# Values estimated by a neural network for known or invented materials (not first-principles results)

SrTlBr2Cl in Ama2
functional: ML-r²SCAN
bulk modulus: 20.2 GPa